Estimates for ideal, clean interfaces

estimated r2SCAN+rVV10 gives a Fm-3m HfN(100)/C2/m NbTe2(20-1) stack a work of separation of 1.56 J/m².